According to ML-r2SCAN, ScCoRuSn [F-43m] has a bulk modulus B_0 of 153 GPa.
At the ML-r²SCAN+rVV10 level, AcFH2 [P-3m1] shows an effective mass of a hole (m*_h) of 0.8 m0.
At the ML-r2SCAN level, Hf solute in Au at 400 K shows a ΔG_seg (bulk → GB) of -0.2 eV.
According to ML-r2SCAN, Co2Sb2VY [Pmn21] has an electron effective mass of 2.1 m0.
According to ML-r²SCAN+rVV10, Na2ThTe3 [C2/m] has a bulk modulus B_0 of 28 GPa.
According to ML-r2SCAN, Se solute in Al at 750 K has a ΔG_seg (bulk → GB) of -0.9 eV.
According to ML-HSE06 + spin-orbit coupling, In0.0625Al0.5625Ga0.375As/In0.3125Al0.6875As0.5Sb0.5 on In0.375Al0.625As(001) (remark: this method failed a lab check) has a barrier height for holes going from the first layer to the second layer of -0.5 eV.
At the ML-r2SCAN level, Ni2SeTa4 [Fd-3m] (remark: without LO-TO splitting) shows a top zone-centre optical mode of 313 1/cm.
According to ML-r²SCAN and HSE06, GdNaO3Pd [C2/m] has a high-frequency dielectric constant of 4.6.
According to ML-r2SCAN, CuIrAs [F-43m] has a formation energy per atom of 0.0 eV per atom.
According to ML-r2SCAN, the 6H-SiC (0001)/Ti2N interface has a γ_int of 1.7 J/m^2.
According to ML-r²SCAN+rVV10 with HSE06 band edges, the LaOS (110)/Nd2S3 (100) interface (remark: 4f levels left out) has a barrier height for holes going from the film to the substrate of 1.0 eV.
At the ML-r2SCAN level, B4Si3 [C2/m] shows an electrical resistivity at 300 K of 16 micro-ohm cm.
At the ML-r2SCAN level, one iridium and one vanadium atom with their lattice sites swapped in Ir2MgV [P4/mmm] (charge: 0) shows a formation energy of a close antisite pair of 1.5 eV.
According to ML-r²SCAN+U, a neutral vacancy on the O sublattice in Ca2Ga6O12Sr [P-1] (oxygen chemical potential at its upper limit) has a ΔE_f of 4.1 eV.
According to ML-r2SCAN, the 6H-SiC (000-1)/SrGe interface has a γ_int of 1.8 J/m^2.